HfGe in contact with AlP(001) by ML-r²SCAN => interfacial energy σ 0.77 J/m²
ScH$_{2}$ in contact with Ga$_{2}$AsSb(001) by ML-r2SCAN with HSE06 band edges (remark: this method failed a lab check) => φ$_{Bn}$ -0.04 eV
crystalline ZrAlSc$_{2}$ electrode on a-HfO$_{2}$, with 7 O/nm² at the interface by ML-r²SCAN (remark: a learned potential made the glass) => work of separation W$_{sep}$ without relaxation 3.37 J/m²
Mn$_{3}$Ta electrode on a-Al$_{2}$O$_{3}$, with 7 O/nm² at the interface by ML-r²SCAN (remark: a learned potential made the glass) => work of separation W$_{sep}$ without relaxation 2.03 J/m²
Pd$_{3}$Cd$_{2}$Ga [R-3m], neutral Pd-site vacancy (V$_\text{Pd}$), Pd-rich by ML-r²SCAN => formation enthalpy 1.52 eV
SrTi(AsO$_{4}$)$_{2}$ [C2/m], (11-2) slab, from the bulk band edges by ML-r²SCAN => ionization potential (IP) 7.98 eV
I4/m Ga2Te5(121) on Fm-3m Cs2GeF6(111) by ML-r2SCAN+rVV10 with HSE06 band edges => hole barrier from Ga$_{2}$Te$_{5}$ into Cs$_{2}$GeF$_{6}$ 4.43 eV
Ga(010)/HfO$_{2}$(−111) (baddeleyite structure) by ML-r2SCAN+rVV10 with HSE06 band edges => φ$_{Bn}$ 1.88 eV
YPt$_{2}$ in contact with InGaAs$_{2}$(001) by ML-r²SCAN => interfacial energy σ 0.34 J/m²
Sr₂RuF₈ [C2/m] by ML-HSE06 => ion-clamped dielectric constant 2.25
Fm-3m CaF2(111) on C2/m As2Te3(100) by ML-r2SCAN+rVV10 with HSE06 band edges => hole barrier from CaF$_{2}$ into As$_{2}$Te$_{3}$ -4.78 eV
Fe$_{3}$W electrode on a-ZrO$_{2}$, with 7 O/nm² at the interface by ML-r²SCAN (remark: a learned potential made the glass) => work of separation W$_{sep}$ without relaxation 2.66 J/m²
Bi(0001) on ZnF2(110) (rutile structure) by ML-r2SCAN+rVV10 with HSE06 band edges => φ$_{Bn}$ 0.74 eV
W(100)/MoS$_{2}$ monolayer by ML-r2SCAN+rVV10 with HSE06 band edges (remark: this method failed a lab check) => φ$_{Bn}$ 0.82 eV
Na$_{2}$IrGe$_{2}$O$_{7}$ [P-1], temp. 300 K by ML-r²SCAN => lattice thermal conductivity κ$_{pure}$ of isotopically pure material 2.70 W/m·K
amorphous Ti54Co35Hf11 oxide by ML-r²SCAN (remark: a learned potential made the glass) => static dielectric constant ε$_{0}$ 23.4
Ti solute in Co at 850 K by ML-r²SCAN => GB segregation free energy -0.35 eV
non-crystalline Ge$_{17}$Te$_{10}$S$_{73}$ (at.%) by ML-r²SCAN (remark: a learned potential made the glass) => static dielectric constant ε$_{0}$ 6.97
TiSi [C2/m] by ML-r²SCAN => ħω_p 2.67 eV
CsThPa$_{2}$O$_{3}$N$_{3}$ [C2/m], (201) slab by ML-RPBE => H adsorption energy (RPBE) -0.04 eV
PtSi in contact with ZnSe(110) by ML-r²SCAN => interfacial energy σ 1.05 J/m²
Pm-3m PdCu3(100) on R-3m B(10-11) by ML-r2SCAN+rVV10 with HSE06 band edges (remark: this method failed a lab check) => φ$_{Bn}$ 1.68 eV
tricopper arsenide [Pm-3m] by ML-r²SCAN => ħω_p 7.77 eV
NiMn$_{3}$Al$_{4}$ [Im-3m], (110) slab by ML-RPBE => H adsorption energy (RPBE) -0.31 eV